Estimates, from a fitted model

For each compound: ML-estimated highest phonon frequency [meV]; ML-estimated volume per atom [Å³/atom]; ML-estimated thermal conductivity [W/(m K)]
LiInO3 91.7 10.9 4.40
GdYbI 15.7 34 1.23
SeMo6Cl14 53.0 24 1.64
MgFeGaO4 87.7 10.5 8.0
O7Hf2Tm2 99.4 12.8 1.81
Ce4Sn4Ge3O20 101 13.5 3.23
VCrRuO7 117 13.6 4.14
Na2Zn2Pd 27.9 19.8 74